Estimates, from a fitted model

Columns: ML-estimated static dielectric constant; ML-estimated enthalpy of formation [eV/at.]; ML-estimated bulk modulus B [GPa]; ML-estimated Debye temperature Θ_D [K]; ML-estimated shear modulus [GPa]
Ba₃Ca₄Ti₃Nb₂O₁₈ | 78, -3.33, 121, 472, 69
rhombohedral MgP₂O₄ (R3̄) | 5.7, -2.44, 49.4, 461, 31.7
rhombohedral Rb₂SrCr₂Te₈ (R3̄m) | 13, -0.69, 20.8, 142, 9.7
Y₂ZrO₅ | 15, -3.90, 148, 515, 75
WTeCuO6 | 17, -1.53, 64, 311, 34.8
GeCl2 | 17, -0.91, 19.2, 184, 9.1
tetragonal SbTiAlO₆ (P4₂/mnm) | 20, -2.68, 213, 746, 125
Fe4Ti(TeO)4 | 26, -1.14, 54, 266, 26.7
Ca₄CeNb₅TiO₂₀ | 36, -3.23, 129, 487, 58
SmTi₂ClO₉ | 16, -2.43, 75, 395, 33.7
Ag₂Zn₃S₄O₁₂ | 7.8, -1.34, 39.5, 275, 16.8
Rb₄ZnCl₆ | 5.6, -2.10, 15.3, 168, 8.0
Fe₀.₄₈Sr₀.₅₂MnO₃ | 20, -2.20, 134, 476, 70
ScTaTiO₆ | 40, -3.39, 185, 576, 93
monoclinic ZnSb₂ (P2₁/c) | 20, -0.13, 45.0, 234, 24.1
DySnSbO₆ | 13, -2.47, 159, 458, 75
trigonal Ba₃Nb₂CdO₉ (P3̄m1) | 57, -3.00, 133, 385, 66
Ba₈Cu₃Ag₄Ge₆O₂₅ | 11, -2.10, 79, 304, 31.4
Ba₂ZnSi₂S₇ | 9, -1.55, 43.0, 269, 20.0
ZrAg₂GeO₅ | 16, -1.94, 113, 312, 34.1
La₂VSb₃O₁₃ | 15, -2.44, 110, 393, 45.5
Pr₂MgCoO₆ | 20, -2.88, 155, 454, 77
H₁₂I₂O₁₃ | 5.9, -0.72, 20.7, 300, 11.5
ZnPd₃WF₁₂ | 6.3, -2.04, 48.0, 256, 20.9
PdS0.2O1.8 | 10, -0.82, 106, 301, 31.5
Sr1.33Ca0.67TiO4 (I4/mmm) | 55, -3.41, 134, 522, 81
BaSc₂B₂O₇ | 12, -3.37, 101, 459, 45.0
Sr₂CuGe₂O₇ | 9, -2.33, 87, 382, 36.9
Ba₃Sm₃V₆Ga₅O₃₀ | 12, -2.81, 85, 388, 42.7
O₃ScTi | 16, -3.53, 177, 583, 74
Sr₂SmNbO₆ | 30, -3.37, 135, 428, 67
SrMg2Cl2O2 | 9, -2.88, 69, 414, 38.8